Estimates from a network trained on simulations for real and hypothetical materials (not first-principles results)

| compound | symmetry | system | method | remark | result |
|---|---|---|---|---|---|
| AlGa7As8 | F-43m | native As interstitial | ML-HSE06 | further charges may be stable | transition level above valence band (0/-1) 0.99 eV |
| Sn5Bi6 | R-3m | - | ML-r²SCAN | - | shear modulus 18.7 GPa |
| Pb3La2O8 | C2221 | - | ML-r2SCAN+U | - | hole mass 2.86 m_e |
| Cs4NpGa4Au2Se11 | P21 | - | ML-r2SCAN+rVV10 | - | mean electron mass 13.5 electron masses |
| CuSc2Au4Ge3 (001) | P-4m2 | - | ML-r²SCAN | - | work function 4.65 eV |
| Mg0.625Hg0.375Se–MgSe heterointerface, pseudomorphic on GaSb(001) | - | - | ML-HSE06 with spin–orbit coupling | this method failed a lab check | hole barrier from the first layer into the second 0.56 eV |
| Pr17Sm6HoO36 | P1 | - | ML-HSE06 | 4f levels left out | predicted band gap 5.32 eV |
| Bi9Te9Pt4Rh2 | P4/mmm | - | ML-r2SCAN+rVV10 | - | energy of formation -0.28 eV per atom |
| Ti2CSi | Cmm2 | - | ML-r²SCAN | - | shear modulus 127 GPa |
| BaCaAlSbO6 | Pc | - | ML-r²SCAN | - | bulk modulus 164 GPa |
| Mo2As3 | P3 | - | ML-r²SCAN | without LO-TO splitting | top optical phonon 317 cm⁻¹ |
| Cd2InOsO6 | P21/c | at 300 kelvin | ML-r²SCAN | - | isotopically pure lattice thermal conductivity 3.5 W/(m K) |
| hexagonal Hf(0001)/orthorhombic ZnSiN2(010) | - | - | ML-r2SCAN+rVV10 | this method failed a lab check | work of separation 3.52 J/m² |
| a-Ge49S24Se27 | - | - | ML-r2SCAN+D3 | a learned potential made the glass | predicted gap without tail states 1.59 eV |
| Bi2Te3 | C2/m | substitutional Pb impurity at the Bi site, in the growth regime where the defect forms most readily | ML-r2SCAN+rVV10 with HSE06 band edges | further charges may be stable | formation energy with Fermi level in mid gap 0.31 eV |
| InTaO4(−111) (wolframite type)/In(101) interface | - | - | ML-r2SCAN+rVV10 | this method failed a lab check | work of separation 0.72 J/m² |
| Cs4HgAs2 | R-3m | native As interstitial | ML-r2SCAN with HSE06 band edges | further charges may be stable | transition level above valence band (+1/0) 0.28 eV |
| Ta2PtAl (107) | Immm | - | ML-r²SCAN | - | work function 4.60 eV |
| α-FeSi2/GaSb(110) | - | - | ML-r2SCAN with HSE06 band edges | this method failed a lab check | electron barrier 0.34 eV |
| a-As14Ge36S7Se43 | - | - | ML-r2SCAN+rVV10 | a learned potential made the glass | Young's modulus 25.1 GPa |
| Td-WTe2/monolayer HfS2 contact | - | - | ML-r2SCAN+rVV10 | - | unrelaxed work of separation 0.25 J/m² |
| bilayer WAg2S4 | - | - | ML-r2SCAN+rVV10 | this method failed a lab check | work of separation 0.235 J/m² |
| Sr8Mg2Sn2Te11Se | Immm | - | ML-r2SCAN+rVV10 | - | energy of formation -1.59 eV per atom |
| Ba2Hf3Zn39Cu11 | I-42d | - | ML-r²SCAN | - | shear modulus 50 GPa |